Approximate values: calculated results with some random noise added.

Within the approximate r2SCAN (VASP, relaxed) approximation, the shift of the electron barrier for substitutional Ga on Si site 1 (1 Ge and 3 Si neighbors) in layer 4 of the a-Ti0.50(Si,Ge)0.50/Si0.5Ge0.5 interface (sample 4) takes the value about 0.4 eV.
Method: approximate HSE06 + SOC; property: shift of the electron barrier; structure: In for Si in plane 2 (site 1, with 4 Si as neighbours) at a contact of amorphous Mo0.33Si0.67 on Si, sample 1; value: 0.3 eV.
In the approximate r2SCAN (VASP, relaxed) description of B_Si in the film at the a-Ti0.50(Si,Ge)0.50/Si0.5Ge0.5 interface (sample 4, site 4, neighbors: 3 Ti, 2 Ge, 2 Si), the shift of the electron barrier is -0.10 eV.
We consider the Sb-for-Si substitution at plane 3, site 4 (4-fold coordinated by Si) in a-Mo0.33Si0.67-on-Si contact sample 2, for which the approximate HSE06 + SOC shift of the electron barrier is -0.59 eV.
For sample 4 of the junction between Si0.5Ge0.5 and amorphous Ti0.33(Si,Ge)0.67 with Ga in place of Ge (atomic layer 2, site 4, first coordination shell: 1 Ti, 3 Ge, 1 Si), the shift of the electron barrier at the approximate r2SCAN (VASP, relaxed) level of theory is 0.27 eV.
For a system consisting of Sb in a void on the film side of the a-Ti0.50(Si,Ge)0.50/Si0.5Ge0.5 interface (sample 21, site 1, coordinated by 3 Ti, 4 Ge and 4 Si), the approximate r2SCAN (VASP, relaxed) shift of the electron barrier is 0.0 eV.
Going by approximate r2SCAN (VASP, relaxed), the shift of the electron barrier for sample 7 of the Si0.5Ge0.5/amorphous Ti0.50(Si,Ge)0.50 junction with Ga in place of Si at film site 1 (neighboring atoms: 1 Ge and 3 Si) should be about 0.42 eV.
With approximate r2SCAN (VASP, relaxed), the shift of the electron barrier for substitutional P on Si site 2 (2 Ge and 2 Si neighbors) in layer 3 of the a-Ti0.50(Si,Ge)0.50/Si0.5Ge0.5 interface (sample 9) is about -0.36 eV.
Note on the P-for-Ge substitution at plane 2, site 1 (4-fold coordinated by Ge) in a-Ti0.50Ge0.50-on-Ge contact sample 2: shift of the electron barrier with approximate r2SCAN (VASP, relaxed) is about -0.10 eV.
The approximate r2SCAN (VASP, relaxed, k points: 4) number for the shift of the electron barrier of P_Si in the film at the a-Ti0.50(Si,Ge)0.50/Si0.5Ge0.5 interface (sample 17, site 3, neighbors: 3 Ti, 1 Ge, 2 Si) is about -0.17 eV.
Note that the approximate HSE06 + SOC shift of the electron barrier for the P-for-Si substitution in layer 1 of a-Co0.50Si0.50/Si interface sample 1 (site 1, NN: 3 Co + 2 Si) is about -0.21 eV.
Checked the approximate HSE06 + SOC shift of the electron barrier for the C-for-Si substitution in layer 2 of a-Ti0.50Si0.50/Si interface sample 7 (site 4, NN: 1 Ti + 4 Si) and got about 0.01 eV.
Applied to In_Ge at the a-Ti0.50(Si,Ge)0.50/Si0.5Ge0.5 contact (plane 2, site 3, 2 Ge + 2 Si neighbours, sample 1), approximate r2SCAN (VASP, relaxed, spin orbit: False) gives the shift of the electron barrier as 0.32 eV.
What does approximate HSE06 + SOC give for the shift of the electron barrier of the Sn-for-Si substitution at plane 4, site 1 (4-fold coordinated by Si) in a-Hf0.50Si0.50-on-Si contact sample 4? 0.1 eV.
